{"formula": "Pt2ZnIr", "sg": "P21", "case": "(100) face", "xc": "ML-RPBE", "RPBE ΔE_ads(*C) [eV]": 2.65}
{"formula": "Fe", "sg": "Fm-3m", "case": "(111) face", "xc": "an ML model of the study of adsorption in HSE06+D4 (starting from r²SCAN's structures)", "adsorption energy of hydrogen from HSE06 with the D4 dispersion correction [eV]": -0.91}
{"formula": "Pd6BeGe2", "sg": "P-62m", "case": "(10-10) face", "xc": "ML-DFT (r2SCAN)", "*OOH adsorption energy ΔE from r2SCAN [eV]": 3.37}
{"formula": "SiSe4", "sg": "P21/c", "case": "(001) surface", "xc": "ML-DFT (r2SCAN)", "F adsorption energy (r2SCAN) [eV]": 0.86}
{"formula": "Pd2Cu3", "sg": "R-3m", "case": "(0001) face", "xc": "ML-RPBE", "DFT-RPBE CO adsorption energy [eV]": -1.04}
{"formula": "half-Heusler TiPdGe", "case": "(111) face", "xc": "ML-RPBE", "RPBE ΔE_ads(*O) [eV]": -1.70}
{"formula": "Hf2ZrCo9", "sg": "R-3m", "case": "(0001) face", "xc": "an ML model of the study of adsorption in HSE06+D4 (starting from r²SCAN's structures)", "adsorption energy of sulfur from HSE06 with the D4 dispersion correction [eV]": -3.05}
{"formula": "La12ScIn3", "sg": "P4/mmm", "case": "(001) face", "xc": "ML-DFT (r2SCAN)", "N adsorption energy (r2SCAN) [eV]": -2.95}
{"formula": "YAu3Al2", "sg": "P63/mmc", "case": "(0001) face", "xc": "ML-RPBE", "DFT-RPBE CO adsorption energy [eV]": -0.67}
{"formula": "Sb5HgS", "sg": "P4/mmm", "case": "(001) face", "xc": "ML-RPBE", "RPBE ΔE_ads(*Cl) [eV]": -0.14}
{"formula": "LaCu3", "sg": "Pmmn", "case": "(001) surface", "xc": "ML-DFT (r2SCAN)", "H adsorption energy (r2SCAN) [eV]": -0.60}
{"formula": "HfCrSi", "sg": "Pnma", "case": "(210) surface", "xc": "ML-DFT (r2SCAN)", "F adsorption energy (r2SCAN) [eV]": -2.22}
{"formula": "Y2Au2Hg", "sg": "P4/mbm", "case": "(221) face", "xc": "an ML model of the study of adsorption in HSE06 (starting from r²SCAN's structures)", "adsorption energy E_ads of N at the HSE06 level [eV]": -1.00}
{"formula": "MnFe5Ni12B2", "sg": "C2/c", "case": "(110) face", "xc": "an ML model of the study of adsorption in HSE06+D4 (starting from r²SCAN+rVV10's structures)", "adsorption energy of oxygen from HSE06 with the D4 dispersion correction [eV]": -0.65}
{"formula": "Nb3Fe4Ni2Te10S6", "sg": "P63/mmc", "case": "(10-10) face", "xc": "ML-RPBE", "DFT-RPBE CH3 adsorption energy [eV]": 0.77}
{"formula": "CoNa4", "sg": "Ccce", "case": "(010) face", "xc": "ML-RPBE", "DFT-RPBE OH adsorption energy [eV]": -1.09}
{"formula": "Hf4SbAs4", "sg": "I4/m", "case": "(001) face", "xc": "ML-RPBE", "RPBE ΔE_ads(*O) [eV]": -0.83}
{"formula": "BaSr2CaZn4O8", "sg": "P-1", "case": "(10-3) face", "xc": "ML-DFT (r2SCAN)", "*OOH adsorption energy ΔE from r2SCAN [eV]": 3.41}
{"formula": "Ti5Fe2SiC5", "sg": "P4/mmm", "case": "(112) face", "xc": "ML-RPBE", "DFT-RPBE OH adsorption energy [eV]": -1.20}
{"formula": "Ba2MnSe4", "sg": "Pnma", "case": "(101) face", "xc": "an ML model of the study of adsorption in HSE06 (starting from r²SCAN+rVV10's structures)", "adsorption energy E_ads of S at the HSE06 level [eV]": 0.17}
{"formula": "CaY2Se2S2", "sg": "Pnma", "case": "(111) surface", "xc": "an ML model of the study of adsorption in HSE06+D4 (starting from r²SCAN's structures)", "CO adsorption energy (HSE06+D4) [eV]": -0.62}
{"formula": "Pt6AlSi2", "sg": "P-62m", "case": "(11-21) face", "xc": "ML-DFT (r2SCAN)", "H adsorption energy (r2SCAN) [eV]": -0.65}
{"formula": "Mn2FeSi6", "sg": "Cmmm", "case": "(101) surface", "xc": "ML-DFT (r2SCAN)", "O adsorption energy (r2SCAN) [eV]": -1.02}
{"formula": "TlLaSe2", "sg": "Fd-3m", "case": "(111) surface", "xc": "an ML model of the study of adsorption in HSE06+D4 (starting from r²SCAN+rVV10's structures)", "adsorption energy of oxygen from HSE06 with the D4 dispersion correction [eV]": 0.89}